| formula | symmetry | theory | remark | result |
|---|---|---|---|---|
| Mg15Ta12Al23 | R-3m | ML-r2SCAN meta-GGA | - | heat of formation -0.2 eV atom⁻¹ |
| amorphous Al<sub>2</sub>O<sub>3</sub>-SrO-La<sub>2</sub>O<sub>3</sub> (30.9 mol% Al<sub>2</sub>O<sub>3</sub> and 16.2 mol% La<sub>2</sub>O<sub>3</sub>, balance SrO) | - | ML-r2SCAN with HSE06's shift | a learned potential made the glass; this method failed a lab check | predicted E<sub>g</sub> (Tauc) 5.3 eV |